Surrogate-model predictions

{"formula": "monoclinic HfO2", "sg": "P21/c", "case": "Al on Hf's site next to Ni on Hf's site", "xc": "surrogate DFT-HSE06", "binding energy (positive if they attract) (between neutral defects) [eV]": 0.98}
{"formula": "4H-carborundum", "sg": "P63mc", "case": "substitutional O on the C site next to substitutional K on the C site (O_C–K_C)", "xc": "ML-predicted DFT-HSE06", "binding energy (positive if they attract) (K_C(-3) + O_C(0) → K_C–O_C(-3)) [eV]": 1.91}
{"formula": "GaN (gallium(III) nitride)", "case": "substitutional S on the N site next to substitutional K on the Ga site (S_N–K_Ga)", "xc": "ML-predicted DFT-HSE06", "binding energy (positive if they attract) (K_Ga(-2) + S_N(+1) → K_Ga–S_N(-1)) [eV]": 1.09}